Rough figures, taken from calculations and perturbed at random

approximate HSE06 run on α-Al2O3 (space group R-3c), Cl on O's site next to Zn on Al's site finished: fixed-charge binding energy (q = 0) = 1.36 eV
approximate HSE06 run on m-HfO2, nearest-neighbour configuration of the W_Hf substitutional defect and the Si_Hf substitutional defect finished: E(+3/+2) − E_VBM = -0.01 eV
approximate HSE06 run on wurtzite AlN (space group P63mc), B_Al-Li_Al pair finished: fixed-charge binding energy (q = -2) = 0.15 eV
approximate HSE06 run on crystalline InGaZnO4, with Ga and Zn ordered in rows, Si at a Ga site paired with a vacancy on the O site finished: binding energy (positive if they attract) (Fermi level at mid-gap) = -0.36 eV
approximate HSE06 run on diamond cubic Si, one B atom in place of a host Si atom as a nearest neighbour of one Zn atom in place of a host Si atom finished: binding energy of the pair in charge state -1 = 0.08 eV
approximate r2SCAN run on Mo, Au_Mo + V_Mo complex, bcc finished: migration energy (in all three dimensions) = 1.46 eV
approximate r2SCAN run on zinc-blende ZnSe, In in interstitial configuration in the +1 charge state finished: migration barrier (in all three dimensions) = 0.74 eV
approximate HSE06 run on SiGe, ordered as zinc blende (the real alloy is random), nearest-neighbor pair of a V_Si vacancy and a B_Ge substitution finished: energy of the 0/-1 transition above the valence band top = 0.98 eV
approximate r2SCAN run on Ga2O3 (space group C2/m), migration of interstitial Mn, β-phase, charge +3, unpaired electrons: 4 finished: rate-limiting migration barrier (along [0 1 0]) = 0.96 eV
approximate HSE06 run on α-quartz SiO2 (space group P3221), carbon on the silicon site paired with an extra, interstitial copper atom (remark: C_Si–Cu_i can rearrange into a lower defect) finished: charge-neutral pair binding energy = 1.82 eV
approximate HSE06 run on wurtzite GaN, Mg replacing a Ga atom next to P substituting for N (remark: Mg_Ga–P_N can rearrange into a lower defect) finished: energy gain upon Mg_Ga(-1) + P_N(0) → Mg_Ga–P_N(-1) = -0.4 eV
approximate HSE06 run on quartz-type GeO2, empty O lattice site as a nearest neighbour of substitutional Si on the Ge site (remark: Si_Ge–v_O(+2) may not be converged) finished: (+2/0) level measured from the valence band maximum = 3.21 eV